Estimates, from a fitted model

For each compound: ML-estimated band gap [eV]; ML-estimated Hill shear modulus [GPa]; ML-estimated melting point [K]
K3.8Rb0.2Hf3Se14 1.96 12.7 1100
Na2HfTeO6 3.63 89 1900
Ba2.94Sr0.06AlHO4 4.59 37.3 1800
RuNa2F6 2.52 18.2 890
LuO0.1S0.9Cl 3.79 21.4 1500
Cu1.88Bi0.12O 2.21 12.8 1300
NbS5 1.35 12.2 780
Cs3BSb2 1.72 5.6 820
Zn0.1Be0.9Se 3.90 47.9 1900
CoMo0.46O4W0.54 2.10 50.0 1500
AgYO2 3.69 33.6 2000
Gd0.6Y1.4O3 5.44 65 2500
Ag2BeSiSe4 (space group I-42m) 2.70 19.7 1100
MnCeCuSe3 (space group Pnma, #62) 1.39 24.9 1300
La2Hf1.1Zr0.9O7 4.77 88 2600
Ga1.22Al0.78O3 5.85 105 2000
PGeTe4 0.61 11.0 710
Al0.19Ga0.81P 2.32 53 1700
Cu0.02Fe0.98S2 1.09 122 1500
Al2SiTe 1.62 30.1 1300
Mg2H2SO6 7.75 43.1 1100
Nd2Hg3Te3Pt2S7 1.40 21.4 1200
EuSbCuS3 1.44 21.6 1100
Cs2ZnGe3S7.25O0.75 (space group P212121, #19) 3.36 12.0 950